Q: What does ML-r²SCAN give for YMg2Cu4Ge4 [Immm, No. 71]?
A: The resistivity times mean free path along worst axis is 27 ×10⁻¹⁶ Ω m².

Task: estimate the ML-r²SCAN result for ScRuCuZn [Pmmm, No. 47].
Answer: resistivity times mean free path along worst axis 31 ×10⁻¹⁶ Ω m²

Task: estimate the ML-r²SCAN result for Hf4ZrZn [P4/mmm, No. 123].
Answer: resistivity times mean free path along worst axis 23 ×10⁻¹⁶ Ω m²

Task: estimate the ML-r²SCAN result for Sc2AlGa3 [P63/mmc, No. 194].
Answer: resistivity times mean free path along worst axis 18 ×10⁻¹⁶ Ω m²